Surrogate-model predictions

monoclinic HfO₂ (space group P2₁/c), Cu–F defect pair (Cuᵢ–Fᵢ) by ML-estimated HSE06 (remark: shallow levels aren't counted) → transition level above valence band (+1/0) 2.62 eV
4H-SiC, As–O defect pair (AsC–OC) by ML-estimated HSE06 (remark: shallow levels aren't counted) → transition level below conduction band (+3/+1) 1.83 eV
wurtzite GaN, Si–vacancy defect pair (SiGa–VN) by estimated HSE06 → binding energy (positive if they attract) (between neutral defects) 0.3 eV
theta-Al₂O₃, Cl–N defect pair (ClO–NO) by ML-HSE06 (remark: shallow levels aren't counted) → transition level above valence band (+2/+1) 0.99 eV